Surrogate-model predictions for real and hypothetical materials

## CdIn2S4 (space group P1)
ML-DFT-r2SCAN results
average linear thermal expansion coefficient at 300 K: 7.2 10⁻⁶/K

## (100) CoSbSe surface (space group P213)
ML-r2SCAN+rVV10 results
E_surf: 1.08 J/m^2

## (10-3) BaEr2Si3O10 surface (space group P21/m)
ML-r2SCAN+rVV10 results
remark: 4f levels left out
VBM depth below vacuum: 6.29 eV

## amorphous germanium aluminum magnesium oxide (Al/(Ge+Al+Mg) = 0.35, Mg/(Ge+Al+Mg) = 0.1)
ML-DFT-HSE06 results
remark: a learned potential made the glass
estimated E_g including tail states: 4.69 eV

## MgNi7Te2Pt7Au9 (space group R-3m)
ML-DFT-PBEsol results
estimated bandgap energy: 0.00 eV

## Mn3Co5Sn2F20 (space group C2)
ML-DFT-r2SCAN results
modulus of rigidity: 22.0 GPa

## TlPb2Mg2Sb3O12 (space group I41/acd)
ML-r2SCAN+U results
bulk modulus K: 109 GPa

## Nb3Ba/a-SiO2 interface
ML-DFT-r2SCAN results
remark: a learned potential made the glass
unrelaxed W_sep: 2.15 J/m^2

## PuNi3Bi4Sb (space group C2/m)
ML-DFT-r2SCAN results
average linear thermal expansion coefficient at 300 K: 15.0 10⁻⁶/K

## CsK3Te4Se (space group P1)
ML-r2SCAN+rVV10 results
estimated bandgap energy: 0.86 eV

## FrAg2CuSe2 (space group C2/m)
ML-r2SCAN+rVV10 results
hole effective mass: 0.68 m₀

## TiVN2 (space group P4/mmm)
ML-DFT-HSE06 results
estimated bandgap energy: 0.00 eV

## Cs2Cr2SnSe6 (space group Pnnn)
ML-r2SCAN+rVV10 results
estimated bandgap energy: 1.19 eV

## CdMo on amorphous ZrO2
ML-DFT-r2SCAN results
remark: a learned potential made the glass
unrelaxed W_sep: 0.79 J/m^2

## Na2SrCuZrSi3 (space group Pmn21), neutral V(Cu), Cu-rich limit
ML-DFT-r2SCAN results
defect formation enthalpy ΔH_f: 1.14 eV

## β-Ga2O3(-201) covered by RhSi
ML-DFT-r2SCAN results
interface energy: 0.63 J/m^2

## (112) YNi6Ga4 surface (space group P-4)
ML-RPBE results
RPBE adsorption energy of H: -0.69 eV

## K2TiO3 (space group C2/c)
ML-DFT-r2SCAN results
ion-clamped dielectric constant: 3.03

## Ta–Y–Si–B metallic glass (76 at.% Ta, 8 at.% Y, 5 at.% Si and 11 at.% B)
ML-DFT-r2SCAN results
remark: a learned potential made the glass
mass density ρ_m: 13.80 g cm⁻³

## RuAl(110)/YPO4(100)
ML-r2SCAN+rVV10 with HSE06 band edges results
Schottky barrier to the conduction band: 3.57 eV

## cubic BP(100) on a rutile RuO2(110) substrate
ML-r2SCAN+rVV10 results
remark: this method failed a lab check
work of separation: 3.21 J/m^2

## CdPtMo3Se12 (space group P312)
ML-HSE06+D3 results
estimated bandgap energy: 1.07 eV

## Ti (titanium) (space group P63/mmc), Au as a dilute alloying solute
ML-DFT-r2SCAN results
ΔH_sol (elemental solute reference): -0.86 eV

## (201) LiPtSi3 surface (space group P213)
ML-DFT-r2SCAN results
work function: 4.30 eV

## hexagonal Mg(0001) on a tetragonal KInTe2(211) substrate
ML-r2SCAN+rVV10 results
remark: this method failed a lab check
work of separation: 0.51 J/m^2

## diamond(001) covered by Zr2Ag
ML-DFT-r2SCAN results
interface energy: 2.49 J/m^2

## tetragonal PbTiO3(210)/cubic CeO2(110)
ML-r2SCAN+rVV10 with HSE06 band edges results
E_v(PbTiO3) - E_v(CeO2): 1.48 eV

## Zn(0001) on NaTaO3(001) (orthorhombic perovskite structure)
ML-r2SCAN+rVV10 with HSE06 band edges results
Schottky barrier to the conduction band: 0.13 eV

## SbPO4 (space group P21/m), Sn on Sb's site, in the growth that favours it most
ML-r2SCAN+rVV10 with HSE06 band edges results
remark: further charges may be stable
formation energy with the Fermi level at midgap: 0.68 eV

## 1L arsenene/Pb(100)
ML-r2SCAN+rVV10 with HSE06 band edges results
remark: this method failed a lab check
Schottky barrier to the conduction band: 0.62 eV

## a-In–Se (16 at.% In and 84 at.% Se)
ML-r2SCAN with HSE06's shift results
remark: a learned potential made the glass; this method failed a lab check
estimated Tauc-plot optical bandgap: 1.27 eV

## Sr12Zn3Cu2Au4 (space group R-3m)
ML-DFT-r2SCAN results
plasma frequency ω_p: 2.18 eV